Crystal; Symmetry; Case; Functional; Remark; Result
In2Mg6N; P4/mmm; (101) facet; ML-r2SCAN; -; surface energy 0.9 J/m²
SnTiRu2; I4_1/a; -; ML-r2SCAN; -; resistivity at 300 K 36 μΩ cm
W2Sn3TiO14; Pm; -; ML-HSE06; -; static permittivity 24
Th2Sc13Al3N11; R-3m; neutral N vacancy, N-rich; ML-r2SCAN; -; defect formation energy 4.5 eV
Ir; Fm-3m; dilute Ba solute; ML-r2SCAN; -; heat of solution from its element 5.5 eV
CaAu5 contact on AlGaN2(0001); -; -; ML-r²SCAN with HSE06 band edges; this method failed a lab check; electron barrier 1.8 eV
amorphous Fe46B38Co16; -; -; ML-r2SCAN; a learned potential made the glass; formation energy 0.0 eV/atom
monolayer PbI2 on Mg(0001); -; -; ML-r²SCAN+rVV10; -; unrelaxed work of separation 0.2 J/m²
Pm-3m LaZn(110) on P4/nmm WO3(001); -; -; ML-r²SCAN+rVV10 with HSE06 band edges; this method failed a lab check; electron barrier -1.0 eV
W contact on N-terminated diamond(110); -; -; ML-r2SCAN; -; interface energy 5.1 J/m²
(Nb2O5)0.393(Ta2O5)0.402(La2O3)0.075(SiO2)0.131 glass; -; -; ML-r²SCAN with HSE06's shift; "a learned potential made the glass; this method failed a lab check"; estimated Tauc gap 4.4 eV
Pd2Ni2Mg5La5; C2/c; -; ML-r2SCAN; -; shear modulus 19 GPa
Zn3CuRu; Cmcm; -; ML-r2SCAN; -; estimated band gap 0.0 eV
ML h-BN contacted by Ru(10-11); -; -; ML-r²SCAN+rVV10 with HSE06 band edges; this method failed a lab check; electron barrier 2.4 eV
CoGe2S4; P-1; -; ML-r2SCAN; -; mean electron mass 1.0 electron masses
NdPrH3I3; P2_1; -; ML-r2SCAN; -; shear modulus 13 GPa
monolayer MoS2 on HfSiS; -; -; ML-r²SCAN+rVV10; -; unrelaxed work of separation 0.3 J/m²
Bi2PdSr; Immm; -; ML-r²SCAN+rVV10; -; estimated band gap 0.0 eV
Hf2Zn8Mg27Li2O40; P1; (1-10) facet; ML-r2SCAN; -; ionization potential 4.9 eV
monolayer ZrS2 on Ir(111); -; -; ML-r²SCAN+rVV10; -; unrelaxed work of separation 1.7 J/m²
In2Pt2La; Pmmn; (101) facet; ML-BEEF-vdW, on RPBE's structures; -; adsorption energy of CO by BEEF-vdW -1.1 eV
(ZnO)0.622(SnO2)0.342(Ga2O3)0.036 glass; -; -; ML-r²SCAN+rVV10; a learned potential made the glass; density 6.0 g/cm³
cubic InSb(111)B/palmierite-type Ba3V2O8(0001) stack; -; -; ML-r²SCAN+rVV10 with HSE06 band edges; -; valence offset (film less substrate) 3.6 eV
AuRhSe2; R-3m; -; ML-r²SCAN+rVV10; -; energy of formation -0.3 eV per atom